Surrogate-model predictions

compound & functional & remark & W$_{sep}$ [J m-2] \\
\hline
cubic TbHg(100)/orthorhombic FeAl$_{3}$Si$_{2}$(001) interface & ML-r2SCAN+rVV10 & - & 2.89 \\
cubic HfIr$_{3}$(110)/cubic NiSi$_{2}$(110) interface & ML-r2SCAN+rVV10 & - & 4.97 \\
Pb(001)–α-cristobalite-structured SiO$_{2}$(101) interface & ML-r2SCAN+rVV10 & this method failed a lab check: a work of adhesion's change between two substrates & 0.22 \\
Fm-3m Be2C(111) on Immm Na2PtO2(011) & ML-r2SCAN+rVV10 & - & 0.77 \\
CuZn(110) on HfN(001) (rock salt structure) & ML-r2SCAN+rVV10 & this method has passed no lab check, and failed one on pairs that react & 2.49 \\
trigonal IrGe$_{4}$(10-11)/cubic YB$_{6}$(110) interface & ML-r2SCAN+rVV10 & - & 1.93 \\
cubic HfIr$_{3}$(100)/cubic Ni$_{3}$Si(100) interface & ML-r2SCAN+rVV10 & - & 5.46 \\
W(110) (Pm-3n)/tetragonal InGaSb$_{2}$(112) [zincblende (110)] interface & ML-r2SCAN+rVV10 & this method failed a lab check: work of separation & 2.65 \\
cubic Mo$_{3}$Ge(111)/rhombohedral Ge$_{4}$As$_{2}$Te$_{7}$(0001) interface & ML-r2SCAN+rVV10 & this method failed a lab check: work of separation & 2.69 \\
orthorhombic Ti$_{9}$Se$_{2}$(010)/orthorhombic AgCd$_{2}$GaS$_{4}$(100) interface & ML-r2SCAN+rVV10 & this method failed a lab check: work of separation & 1.75 \\
Pm-3m SrTl(110) on R-3m LiRhO2(10-14) & ML-r2SCAN+rVV10 & this method failed a lab check: work of separation & 2.37 \\
hexagonal AuSn(10-11)/orthorhombic CaSO$_{4}$(100) interface & ML-r2SCAN+rVV10 & this method failed a lab check: work of separation & 0.35 \\
cubic Co(110)/hexagonal WS$_{2}$(0001) interface & ML-r2SCAN+rVV10 & this method failed a lab check: work of separation & 1.13 \\
La(111)–Ni$_{2}$Si(101) interface & ML-r2SCAN+rVV10 & this method has passed no lab check, and failed one on pairs that react & 3.22 \\
tetragonal TiAl$_{3}$(112)/orthorhombic Pt$_{2}$Ge$_{3}$(100) interface & ML-r2SCAN+rVV10 & - & 2.89 \\
orthorhombic NiB(110)/orthorhombic Zr$_{3}$AlN(021) interface & ML-r2SCAN+rVV10 & - & 4.48 \\
hexagonal Zn(0001)/tetragonal CoPt(100) interface & ML-r2SCAN+rVV10 & - & 3.53 \\
Al(001)–Sn-terminated SrSnO$_{3}$(010) interface & ML-r2SCAN+rVV10 & this method failed a lab check: a work of adhesion's change between two substrates & 2.3 \\
cubic Pd(100)/orthorhombic BaGeO$_{3}$(001) interface & ML-r2SCAN+rVV10 & this method failed a lab check: work of separation & 0.96 \\
Pnnm Pd2B(110) on Pbcn W2C(101) & ML-r2SCAN+rVV10 & - & 3.97 \\
cubic AlSb(110)/cubic NaBr(100) interface & ML-r2SCAN+rVV10 & - & 0.26 \\
cubic Fe$_{4}$N(100)/hexagonal Ti$_{2}$AlN(0001) interface & ML-r2SCAN+rVV10 & - & 5.04 \\
cubic Cu(111)/rhombohedral NaTmS$_{2}$(0001) interface & ML-r2SCAN+rVV10 & this method failed a lab check: work of separation & 0.42 \\
tetragonal V$_{3}$S(110)/hexagonal YCu$_{5}$(11-21) interface & ML-r2SCAN+rVV10 & - & 2.74 \\
hexagonal Sc$_{2}$O$_{2}$S(0001)/orthorhombic RuSb$_{2}$(010) interface & ML-r2SCAN+rVV10 & - & 0.35 \\
Pm-3m Ti3AlN(100) on R3m CsGeI3(11-20) & ML-r2SCAN+rVV10 & this method failed a lab check: work of separation & 1.66 \\
hexagonal ThNi$_{2}$(10-10)/hexagonal Re(0001) interface & ML-r2SCAN+rVV10 & - & 4.21 \\
tetragonal Tb$_{2}$O$_{2}$Te(101)/cubic SnTe(111) interface & ML-r2SCAN+rVV10 & - & 0.6 \\
rhombohedral PtCoO$_{2}$(01-12)/hexagonal Nb$_{2}$AlC(10-10) interface & ML-r2SCAN+rVV10 & - & 2.27 \\
trigonal CaCd$_{2}$As$_{2}$(0001)/cubic Li$_{3}$Sb(111) interface & ML-r2SCAN+rVV10 & - & 1.18 \\
cubic PdSb$_{2}$(110)/orthorhombic GdAlO$_{3}$(100) interface & ML-r2SCAN+rVV10 & this method failed a lab check: work of separation & 0.87 \\
cubic YSe(100)/cubic C(111) interface & ML-r2SCAN+rVV10 & this method failed a lab check: work of separation & 3.28 \\